| formula | space group | case | theory | ionization potential [eV] |
|---|---|---|---|---|
| AsLiS6Te | P-31c | (0001)-oriented surface | ML-DFT (r2SCAN) | 6.36 |
| strontium scandium titanium sulfide SrSc2TiS6 | C2/c | (001)-oriented surface | ML-DFT (r2SCAN) | 4.90 |
| AgCaO6SbSn | R-3 | (01-12)-oriented surface | ML-DFT (r2SCAN) | 5.42 |
| GeO6Y2Zn | Cc | (111)-oriented surface | ML-DFT (r2SCAN) | 6.29 |
| GeO3Pb | R-3 | (0001)-oriented surface | ML-DFT (r2SCAN) | 5.05 |
| ytterbium bromide YbBr2 | Pnnm | (010)-oriented surface | ML-DFT (r2SCAN) | 3.50 |
| Be3(AsO4)2·2H2O | C2/c | (111)-oriented surface | ML-DFT (r2SCAN) | 7.57 |
| strontium magnesium phosphide SrMg2P2 | P-3m1 | (01-11)-oriented surface | ML-DFT (r2SCAN) | 3.95 |
| hafnium mercury oxide HfHgO4 | P2/c | (021)-oriented surface | ML-DFT (r2SCAN) | 6.70 |
| ClF8OSb | Pna2_1 | (120)-oriented surface | ML-r2SCAN+rVV10 | 9.98 |
| As2CaSi | Pna2_1 | (110)-oriented surface | ML-DFT (r2SCAN) | 4.30 |
| Ga3O4 | C2/m | (101) surface | ML-r2SCAN+rVV10 | 6.90 |